# ML estimates for known or invented materials

Task: estimate the ML-r2SCAN+rVV10 result for AsTeSe glass (atomic ratio As:Te:Se = 25:18:57) (remark: a learned potential made the glass).
Answer: formation energy E_f 0.02 eV/atom

Task: estimate the ML-r²SCAN result for SnAuSr (space group Pnma).
Answer: plasma frequency 3.53 eV

Task: estimate the ML model of a dielectric-dependent hybrid+SOC result for BaTiO3/LaLuO3 on GdScO3(001) (remark: this method failed a lab check).
Answer: VBO (BaTiO₃ relative to LaLuO₃) -0.22 eV

Task: estimate the ML-HSE06+SOC result for the interface of In₀.₁₂₅Al₀.₆₂₅Ga₀.₂₅As₀.₅Sb₀.₅ with In₀.₁₂₅Al₀.₆₂₅Ga₀.₂₅As, (001) orientation, at the in-plane lattice constant of In₀.₁₈₇₅Al₀.₂₅Ga₀.₅₆₂₅As₀.₄₃₇₅P₀.₅₆₂₅ (remark: this method failed a lab check).
Answer: CBO (In₀.₁₂₅Al₀.₆₂₅Ga₀.₂₅As relative to In₀.₁₂₅Al₀.₆₂₅Ga₀.₂₅As₀.₅Sb₀.₅) 0.12 eV

Q: What does ML-r2SCAN+rVV10 with HSE06 band edges give for the HfTe₂–monolayer WSe₂ interface (remark: this method failed a lab check)?
A: The electron Schottky barrier is 1.35 eV.

Q: What does ML-r2SCAN+rVV10 give for a neutral Te vacancy in LiMg2AlTe4 (space group I-42m) (Te-rich)?
A: The defect formation energy is 3.55 eV.

Task: estimate the ML-r2SCAN with HSE06 band edges result for the point defect Taᵢ in aluminum tantalate (AlTaO₄) (space group C2/m) (remark: further charges may be stable).
Answer: (0/−) charge transition level above the VBM 5.00 eV

Task: estimate the ML-HSE result for ZrLa₂N₂Te₂ (space group I4/mmm).
Answer: high-frequency dielectric constant ε_∞ 9.6

Q: What does ML-r²SCAN give for UTa2OS6Cl6 (space group P-1)?
A: The ε_∞ (r2SCAN) is 4.22.

Task: estimate the ML-GGA-PBEsol result for Ga₆CuIr₅ (001) (space group P2/m).
Answer: electron work function 4.82 eV

Task: estimate the ML-r2SCAN+rVV10 with HSE06 band edges result for Au(001) on top of LiGaO₂(010).
Answer: electron Schottky barrier 2.20 eV

Q: What does ML-r²SCAN give for GaRh12B6 (space group R-3m)?
A: The estimated VBM–CBM gap is 0.00 eV.

Q: What does an ML model of a dielectric-dependent hybrid+SOC give for SrZrO3/LaAl0.75Lu0.25O3 on PbHf0.25Ti0.75O3(001) (remark: this method failed a lab check)?
A: The VBO (SrZrO₃ relative to LaAl₀.₇₅Lu₀.₂₅O₃) is -0.67 eV.

Q: What does ML-r2SCAN and HSE06 give for PtSiO₄ (space group I4₁md)?
A: The high-frequency dielectric constant ε_∞ is 5.39.

Task: estimate the ML model of a learned potential result for Si₁₅Ta₁₁Al₇.₃O₆₂.₆N₄ glass.
Answer: ρ 4.05 g/cm³

Task: estimate the ML-r2SCAN+rVV10 result for Au₂LaSrAs₂ (100) (space group P2₁/m).
Answer: electron work function 2.97 eV

Q: What does ML-r2SCAN and r2SCAN+rVV10 give for Co₃NCl₁₆ (space group P2₁)?
A: The static ε_r is 5.36.

Task: estimate the ML-r2SCAN+rVV10 result for UY₃Rb₃Se₈ (space group R3̄m).
Answer: estimated VBM–CBM gap 0.75 eV

Q: What does ML-r2SCAN+rVV10 give for BiInO₃(010) on a CuInSe₂(101) substrate (remark: this method failed a lab check)?
A: The ideal work of separation (W_sep) is 0.94 J/m².

Task: estimate the ML-r2SCAN+rVV10 with HSE06 band edges result for V₈N(100) on a MoO₃(100) substrate (remark: this method failed a lab check).
Answer: electron Schottky barrier 0.19 eV

Q: What does ML-r2SCAN and HSE06 give for MoAlK₃O₁₀ (space group P4/nmm)?
A: The static ε_r is 7.3.

Task: estimate the ML-r²SCAN result for the dilute limit of Cu doping in fcc silver.
Answer: solution energy referenced to the solute's elemental chemical potential 0.42 eV

Q: What does ML-r²SCAN give for the (001) surface of Mg2RuO4 (space group P4122)?
A: The IP is 4.15 eV.

Task: estimate the ML-r2SCAN+rVV10 result for Sn₃₆.₇O₄₃N₂₀.₃ glass (remark: a learned potential made the glass).
Answer: ρ 6.43 g/cm³